Estimates, from a fitted model

In the case of CsH3Ni, the room-temperature ML-estimated elastic constant C11 is 23.4 GPa.
Al0.05Ga0.95As is characterized by an ML-estimated volume per atom of 22.7 Å³.
Correction: the ML-estimated thermal conductivity of MoSn3 is 6.0 W/(m K).
Ga0.94In0.06As    ML-estimated polycrystalline Poisson's ratio    0.27
The ML-estimated formation enthalpy characteristic of SbOBr is -1.13 eV/atom.
> what's the room-temperature ML-estimated band gap of BaMo2O5?
0.41 electronvolts
Worth remembering: Sn0.2Ge0.8S has an ML-estimated band-gap energy of 1.5 electron volts.
Specification: ML-estimated energy gap of CsPbBr0.73Cl2.27, 2.7 electron volts